Si4IrRh4 [C2/m, no. 12] was studied in ML-DFT (r2SCAN), where its highest magnetic moment on any atom equals 0.208 μB.
Within ML-DFT (r2SCAN), Sc3VZn8 [R3m] is found to have a (ρλ)_max (worst transport axis) of 35.7 ×10⁻¹⁶ Ω m².
Li3IrF7 [C2/m, no. 12] was studied in ML-PBEsol+U, where its largest ωLO among the polar modes equals 665 cm^-1.
Within ML-r2SCAN with HSE06 band edges, TiH2 on InAlAs2(001) (remark: this method failed a lab check) is found to have a p-SBH of 0.93 eV.
Within ML-DFT (r2SCAN), Ti4Tl2Ag2As4S3 [Imm2, no. 44] is found to have an absorptive part ε2 of the interband dielectric function averaged from 800 to 2500 nm of 16.0.
NiZr2N2 [P-3m1, no. 164] was studied in ML-DFT (r2SCAN), where its Fermi-level spin polarization magnitude equals 4.9 %.
Within ML-DFT (r2SCAN), Y2Sn3In [P6_3/mmc, no. 194] is found to have an interband part of Im ε(ω) at a photon energy of 0.5 eV of 85.
Within ML-DFT (r2SCAN), Ba2Hf2Ge3Bi2O15 [Pm, no. 6] (temperature: 300 K) is found to have a frequency at 90% cumulative lattice thermal conductivity of 252 cm^-1.
glassy S46Te31Ge23 was studied in ML-r2SCAN+rVV10 (remark: a learned potential made the glass), where its average bond length equals 2.385 Å.
Within ML-DFT (r2SCAN), CaScO(AsO4) [C2/c, no. 15] (temperature: 300 K) is found to have a median vg (heat carriers) of 2.96 km/s.
Within ML-r2SCAN+rVV10, Ba2Pd4GeSb3 [P-4m2, no. 115] is found to have a luminous transmittance of a 10 nm thick film of 54.0 %.
Within ML-r2SCAN+U shifted to the HSE06 gap, Ca3V4Fe2Ni3O17 [P2_1, no. 4] is found to have a theoretical maximum power conversion efficiency of a 0.5 μm thick solar cell from direct absorption of 15.7 %.